Estimates, from a fitted model

For each compound: ML-estimated volume resistivity [μΩ·cm]; ML-estimated enthalpy of formation [eV/atom]
YZnGa, 42.2 -0.62
LaAg4Cd8, 27.4 -0.17
BAu, 22.8 0.19
Zr6Ti6C8Se3, 73 -1.17
TbPtMg, 52 -0.91
Ce2.25Gd0.75InO0.87, 88 -1.43
Sr2Mg3Cu9Ge7, 14.3 -0.27
Ca5TePb3, 136 -0.82
NdAl1.22Si0.78, 57 -0.69
EuNiAsO, 508 -1.68
Tm4InNi2Pd4 (C2/m), 41.6 -0.79
Ni4O (I4/m), 30.8 -0.33
Au2Sn, 27.2 -0.12
Cs0.95Ni1.86S0.4Se1.6 (I4/mmm), 194 -0.68
Ti4As3 (I-43d), 233 -0.99
CaCo4P12, 278 -0.53